A fitted model's guesses for materials that may not exist (not simulated directly).

When AlAu2Ca3 (space group P4/mmm) is calculated with ML-DFT (r2SCAN), the ε_2 at 633 nm is 7.

We ran ML-DFT (r2SCAN) on Mg2Ni2Al (space group C2/c) and found that its ε_2 at 633 nm is 18.